{"compound": "Sc4YBaTe8", "space_group": "P-4m2", "method": "ML-DFT-r2SCAN", "absorption of a small sphere in water (400 to 700 nm) [μm²/μm³]": 6.37}
{"compound": "CuAg14In", "space_group": "P-6m2", "method": "ML-DFT-r2SCAN", "absorption of a small sphere in water (400 to 700 nm) [μm²/μm³]": 32.0}
{"compound": "Bi2Ag2La", "space_group": "Cmcm", "method": "ML-r2SCAN+rVV10", "absorption of a small sphere in water (400 to 700 nm) [μm²/μm³]": 15.1}
{"compound": "Ti6GaSi", "space_group": "Pm-3", "method": "ML-DFT-r2SCAN", "absorption of a small sphere in water (400 to 700 nm) [μm²/μm³]": 14.8}
{"compound": "Au6In2As", "space_group": "R-3m", "method": "ML-DFT-r2SCAN", "absorption of a small sphere in water (400 to 700 nm) [μm²/μm³]": 15.4}
{"compound": "V3Al2B2", "space_group": "I4/mmm", "method": "ML-DFT-r2SCAN", "absorption of a small sphere in water (400 to 700 nm) [μm²/μm³]": 11.1}
{"compound": "InZrAg2", "space_group": "P4mm", "method": "ML-DFT-r2SCAN", "absorption of a small sphere in water (400 to 700 nm) [μm²/μm³]": 15.4}
{"compound": "Ti10C9", "space_group": "P-3m1", "method": "ML-DFT-r2SCAN", "absorption of a small sphere in water (400 to 700 nm) [μm²/μm³]": 12.1}
{"compound": "ordered Ba0.5Ca0.5Pt4B", "space_group": "P6/mmm", "method": "ML-DFT-r2SCAN", "absorption of a small sphere in water (400 to 700 nm) [μm²/μm³]": 15.9}
{"compound": "In2Pd5W4", "space_group": "P63mc", "method": "ML-DFT-r2SCAN", "absorption of a small sphere in water (400 to 700 nm) [μm²/μm³]": 12.5}
{"compound": "Ag6BaAs2", "space_group": "P4/mmm", "method": "ML-DFT-r2SCAN", "absorption of a small sphere in water (400 to 700 nm) [μm²/μm³]": 20.6}
{"compound": "InCu3Sr3", "space_group": "Cmcm", "method": "ML-DFT-r2SCAN", "absorption of a small sphere in water (400 to 700 nm) [μm²/μm³]": 35.6}
{"compound": "Ga10Sc3Y5Ca4", "space_group": "P-31m", "method": "ML-DFT-r2SCAN", "absorption of a small sphere in water (400 to 700 nm) [μm²/μm³]": 15.6}
{"compound": "AgSr3Ba4", "space_group": "P4/mmm", "method": "ML-DFT-r2SCAN", "absorption of a small sphere in water (400 to 700 nm) [μm²/μm³]": 49.6}
{"compound": "Ir4TaK2O9", "space_group": "P4/mmm", "method": "ML-DFT-r2SCAN", "absorption of a small sphere in water (400 to 700 nm) [μm²/μm³]": 6.09}
{"compound": "Pt4IrTi2Zr", "space_group": "P2/m", "method": "ML-DFT-r2SCAN", "absorption of a small sphere in water (400 to 700 nm) [μm²/μm³]": 9.3}